Estimates, from a fitted model

For each compound: ML-estimated fundamental band gap [electron-volts]; ML-estimated hardness [GPa]
Sn0.99In0.016Al0.004Ga0.02S: 1.12 0.84
PdS2Se8: 1.45 0.92
Ba4CsH6BrCl2: 3.56 1.66
Rb1.56Ni0.55Ti7.45O16: 2.60 8.2
In4Si0.03Ge0.97S4: 1.92 2.50
FeCs2Si3Se8: 2.05 1.87
NdNaSe4: 1.60 1.77
K1.9Na0.1ZnBr4: 5.13 0.402